Formula	Functional	Remark	Material density [g/cc]
amorphous Te<sub>0.57</sub>S<sub>0.31</sub>Sb<sub>0.12</sub>	ML-r2SCAN+rVV10	a learned potential made the glass	4.98
amorphous Te<sub>0.62</sub>Nb<sub>0.26</sub>Sc<sub>0.12</sub>O<sub>2.07</sub>	ML-r2SCAN+rVV10	a learned potential made the glass	5.09
amorphous Te<sub>0.64</sub>Ga<sub>0.31</sub>Ti<sub>0.05</sub>	ML-r2SCAN+rVV10	a learned potential made the glass	5.35
amorphous Zr<sub>0.59</sub>Si<sub>0.24</sub>P<sub>0.17</sub>	ML-DFT (r2SCAN)	a learned potential made the glass	5.69
amorphous Ta<sub>0.51</sub>Ge<sub>0.24</sub>Te<sub>0.13</sub>Ga<sub>0.12</sub>O<sub>2.19</sub>	ML-r2SCAN+rVV10	a learned potential made the glass	6.19
amorphous Nb39Hf31Al30 oxide	ML-r2SCAN+rVV10	a learned potential made the glass	5.73
amorphous Ti<sub>0.58</sub>W<sub>0.22</sub>Al<sub>0.12</sub>Ta<sub>0.08</sub>O<sub>2.2</sub>	ML-r2SCAN+rVV10	a learned potential made the glass	4.90
amorphous Si64Ca27La9 oxide	ML-r2SCAN+rVV10	a learned potential made the glass	3.02